Values estimated by a neural network for possibly hypothetical materials (not calculations):

a-Al0.55Hf0.34Mg0.11O1.5N0.08 by ML-r2SCAN+rVV10 (remark: a learned potential made the glass) → E_form -3.28 eV per atom
a-TeO2-HfO2-SiO2 (molar ratio 72:19:9) by ML-r2SCAN+rVV10 (remark: a learned potential made the glass) → E_form -1.74 eV per atom